Surrogate-model predictions for known or invented materials:

Within ML-r²SCAN, amorphous germanium-silicon-selenium (18 at.% Ge, 53 at.% Si and 29 at.% Se) (remark: a learned potential made the glass) is found to have a static dielectric constant of 12.9.
Within ML-r²SCAN, a-Al22.4Y17.6O60 (remark: a learned potential made the glass) is found to have a static dielectric constant of 13.0.
amorphous Ge52Bi40Si8 oxide was studied in ML-r²SCAN (remark: a learned potential made the glass), where its static dielectric constant equals 13.7.
Within ML-r²SCAN, a-Mg26.3B14Nb3.5O56.1 (remark: a learned potential made the glass) is found to have a static dielectric constant of 9.2.
a-La34.5Mg4.5Si1.6O59.4 was studied in ML-r²SCAN (remark: a learned potential made the glass), where its static dielectric constant equals 25.3.
a-Hf22Zr13.5O51.6N12.9 was studied in ML-r²SCAN (remark: a learned potential made the glass), where its static dielectric constant equals 23.7.
a-Si24K8.9B3.1Al2.7O61.2 was studied in ML-r²SCAN (remark: a learned potential made the glass), where its static dielectric constant equals 5.20.
Within ML-r²SCAN, a-Zn27.1Ti9.7Sn5.5O57.6 (remark: a learned potential made the glass) is found to have a static dielectric constant of 17.0.
Within ML-r²SCAN, amorphous lanthanum-germanium-tellurium (13 at.% La, 30 at.% Ge and 57 at.% Te) (remark: a learned potential made the glass) is found to have a static dielectric constant of 27.6.
a-Zr26.7Al8O65.3 was studied in ML-r²SCAN (remark: a learned potential made the glass), where its static dielectric constant equals 20.6.
Within ML-r²SCAN, a-Hf21.6Lu15.8Al4.2O29.2N29.2 (remark: a learned potential made the glass) is found to have a static dielectric constant of 20.5.
Within ML-r²SCAN, a-Zn21.3Hf10.2Sn6.5In2.9O59.1 (remark: a learned potential made the glass) is found to have a static dielectric constant of 15.8.